Q: What does ML-r2SCAN+rVV10 with HSE06 band edges give for Fm-3m Ag(111) on Pm-3m KZnF3(100) (remark: this method failed a lab check)?
A: The electron barrier is 2.7 eV.

Q: What does ML-r2SCAN+rVV10 give for the (0001) surface of Bi2Sn2Te2S3 (space group P-3m1)?
A: The ionization potential is 5.2 eV.

Task: estimate the ML-r2SCAN+rVV10 result for a film of hexagonal NbGe2(10-10) on tetragonal SnO2(100) (remark: this method failed a lab check).
Answer: work of separation 2.1 J/m²

Task: estimate the ML-HSE06 on a learned potential's paths result for Cd vacancy diffusion in orthorhombic Cd(HfO)2(PO4)2 (space group Fdd2, no. 43) (ion charge: 2, path: the easiest).
Answer: migration barrier 2.2 eV

Q: What does ML-r²SCAN give for glassy WH (atomic ratio W:H = 67:33) (remark: a learned potential made the glass)?
A: The density is 15.8 g/cm³.

Q: What does ML-r²SCAN give for the (11-21) surface of CaPd5 (space group P6/mmm)?
A: The work function is 4.4 eV.

Q: What does ML-HSE give for orthorhombic YSbO4 (space group Pmma, no. 51)?
A: The electronic permittivity is 3.8.

Task: estimate the ML-HSE06 + SOC result for an Al0.375Ga0.625As0.5625Sb0.4375/In0.4375Al0.1875Ga0.375As0.375P0.625 heterostructure, coherently strained to (001)-oriented InP (remark: this method failed a lab check).
Answer: electron barrier from the first layer into the second -0.3 eV